{"compound": "BaY₄Al₆Zn₄In₂Sn₃", "space_group": "P3m1", "method": "ML-r²SCAN", "lowest principal unscreened plasma frequency [eV]": 1.87}
{"compound": "BiNbO3(O2)", "space_group": "P21", "method": "ML-r2SCAN+rVV10", "ρ [g/cm3]": 6.93}
{"compound": "SrRh2Al3", "space_group": "P6/mmm", "method": "ML-r²SCAN", "single-crystal elastic constant C44 [GPa]": 55.9}
{"compound": "NiPt₃B₂", "space_group": "Pm", "method": "ML-r²SCAN", "lightness (L*)": 74.7}